Neural-network predictions for materials that may not exist.

Task: estimate the ML-r²SCAN+U result for tetragonal NiCuB2F10 (P4/n).
Answer: bulk modulus 40.4 GPa